Machine-learning estimates, not calculations

Formula; Method; Remark; Result
monoclinic TaON(111) deposited on tetragonal Sr2TiO4(001); ML-estimated r2SCAN+rVV10; -; work of interfacial separation 0.77 J/m^2
Pm-3m YPd3(110) on Pm-3m SrZrO3(110); ML-estimated r2SCAN+rVV10; this method failed a lab check: work of separation; work of interfacial separation 2.04 J/m^2
hexagonal YGa2(10-11) deposited on cubic Na(100); ML-estimated r2SCAN+rVV10; -; work of interfacial separation 0.99 J/m^2
cubic Pt(111) deposited on cubic Sr3BiN(110); ML-estimated r2SCAN+rVV10; this method failed a lab check: work of separation; work of interfacial separation 1.71 J/m^2
Ni(001) on Ti-ended Ti3SiC2(0001) (312 MAX structure); ML-estimated r2SCAN+rVV10; this method has passed no lab check, and failed one on pairs that react; work of separation (WoS) 5.32 J/m^2
orthorhombic ZnCl2(010) deposited on cubic SrSe(100); ML-estimated r2SCAN+rVV10; -; work of interfacial separation 0.79 J/m^2
Pm-3m HoTl(100) on Pnma PtGe(011); ML-estimated r2SCAN+rVV10; -; work of interfacial separation 3.2 J/m^2
trigonal Pr2O3(0001) deposited on orthorhombic ScAlN2(010) [wurtzite (10-10)]; ML-estimated r2SCAN+rVV10; -; work of interfacial separation 1.77 J/m^2
hexagonal HfB2(0001) deposited on hexagonal ScB2(0001); ML-estimated r2SCAN+rVV10; -; work of interfacial separation 9.08 J/m^2
I4/mmm In(001) on P6/mmm NdGa2(10-12); ML-estimated r2SCAN+rVV10; -; work of interfacial separation 1.72 J/m^2
Im-3m Mo(100) on P41212 SiO2(001); ML-estimated r2SCAN+rVV10; this method failed a lab check: work of separation; work of interfacial separation 2.47 J/m^2
cubic NdB6(111) deposited on cubic NdMg2(111); ML-estimated r2SCAN+rVV10; -; work of interfacial separation 2.19 J/m^2
trigonal BaSb2O6(10-12) deposited on orthorhombic Bi2SiO5(100); ML-estimated r2SCAN+rVV10; -; work of interfacial separation 1.67 J/m^2
orthorhombic V3B4(112) deposited on hexagonal CaAgAs(10-10); ML-estimated r2SCAN+rVV10; this method failed a lab check: work of separation; work of interfacial separation 2.58 J/m^2
In2O3(0001) (corundum structure)–CuPd(110) interface; ML-estimated r2SCAN+rVV10; this method failed a lab check: a work of adhesion's change between two substrates; work of separation (WoS) 1.58 J/m^2
hexagonal ZrTe(11-20) deposited on cubic Pt(100); ML-estimated r2SCAN+rVV10; -; work of interfacial separation 3.58 J/m^2
tetragonal Sn(110) deposited on hexagonal K3Bi(10-10); ML-estimated r2SCAN+rVV10; this method failed a lab check: work of separation; work of interfacial separation 0.69 J/m^2
cubic InTe(100) deposited on tetragonal Ba2CaWO6(110); ML-estimated r2SCAN+rVV10; this method failed a lab check: work of separation; work of interfacial separation 0.99 J/m^2
SrSnO3(001) (orthorhombic perovskite type)–Ca(001) interface; ML-estimated r2SCAN+rVV10; this method failed a lab check: a work of adhesion's change between two substrates; work of separation (WoS) 2.72 J/m^2
tetragonal W5Si3(101) deposited on cubic Co(111); ML-estimated r2SCAN+rVV10; -; work of interfacial separation 4.53 J/m^2
I41md NbP(103) on R-3m SrCN2(11-20); ML-estimated r2SCAN+rVV10; this method failed a lab check: work of separation; work of interfacial separation 0.74 J/m^2
Pm-3m SrHg(110) on Fm-3m PrH2(110); ML-estimated r2SCAN+rVV10; -; work of interfacial separation 1.31 J/m^2
hexagonal Ti2GaC(0001) deposited on hexagonal Hf5Si3(10-10); ML-estimated r2SCAN+rVV10; -; work of interfacial separation 4.27 J/m^2
Pm-3m NbO(100) on C2/m Ni3Sn4(100); ML-estimated r2SCAN+rVV10; -; work of interfacial separation 3.26 J/m^2